Approximate values from a learned model:

[ML-r2SCAN+rVV10] Pm-3m ZrIr3(111) on Im-3m Cr(110) (remark: this method failed a lab check): work of separation per unit area = 5.61 J m-2
[ML-r²SCAN] Gd8Ta8S7N16O in P1, (1-11) surface: IP = 5.21 eV
[ML-r2SCAN+rVV10] amorphous La85Ta9Sr6 oxynitride with 6% N (remark: a learned potential made the glass): Young's modulus = 77 GPa
[an ML model of a dielectric-dependent hybrid + spin-orbit coupling] β-Al1.25In0.25Ga0.5O3–β-(AlxGa1−x)2O3 (x = 0.75) heterointerface, coherently strained to (−201)-oriented β-Ga2O3 (remark: this method failed a lab check): ΔE_c (β-Al1.5Ga0.5O3 relative to β-Al1.25In0.25Ga0.5O3) = 0.41 eV
[ML-r²SCAN] tetragonal Ti3Ru5B2 in P4/mbm, #127: bulk modulus K = 263 GPa
[ML-r2SCAN and r2SCAN+rVV10] orthorhombic ordered Ba0.75Sr1.5Ca0.75Po2Se in Cmmm, #65: ε_s = 12.5
[ML-r2SCAN with HSE06 band edges] film of TiNi2Ga on germanium(110) (remark: this method failed a lab check): n-type SBH = 0.41 eV
[ML-r²SCAN] SrLuIO6 in P-31c: shear modulus = 42.4 GPa
[ML-r2SCAN+rVV10 with HSE06 band edges] P6/mmm LaGa2(10-12) on P-3m1 CaMg2As2(0001) (remark: this method failed a lab check): n-type SBH = 0.72 eV
[ML-r2SCAN+rVV10 with HSE06 band edges] orthorhombic InScS3 in Pnma, #62, S_i defect, at the chemical potential limit most favorable to the defect (remark: further charges may be stable): formation energy for E_F in the middle of the band gap = 1.11 eV
[ML-r2SCAN+rVV10] (112)-oriented tetragonal GaAs surface in P4/nmm, #129: γ_surf = 0.45 J m-2
[ML-r²SCAN] Ba2In2Ge3 in C2/m: shear modulus = 23.0 GPa